Estimates, from a fitted model

# ML-estimated formation enthalpy [eV/atom]; ML-estimated Debye temperature Θ_D [K]
Hf3SiO8, -3.67, 476
Sr4Ir3O10, -2.03, 340
Sn₂RbCl₅, -1.41, 165
Dy2Se3, -2.10, 235
cubic Fe₂.₈₄Zr₃.₄Mg₀.₆ (No. 227), -0.18, 327
Sb₃Rh₂, -0.43, 274
Ga₂Tb₃, -0.63, 231
Pd₃NbCd₂Ba₄, -0.44, 155
Cu₂Zn, -0.10, 307
cubic KCd (No. 221), -0.06, 135
PbBr₄, -0.56, 102
Cu₅Ta, 0.02, 330
CeGeO4, -2.84, 438
monoclinic Er₄Rb₂O₇ (No. 15), -3.39, 328
Cu2Ge, -0.03, 317
SrBa₂F₆, -4.19, 303
FeI₃, -0.30, 120
NiNa₃AsO₅, -1.79, 442
tetragonal NaBrF₄ (No. 140), -1.62, 224
CdN3, 0.53, 237
Sr0.2Pb0.8O1.968, -1.27, 277
CrZnO₄, -1.72, 435
RhN, 0.08, 457
Mn₃As₂Se₈, -0.45, 198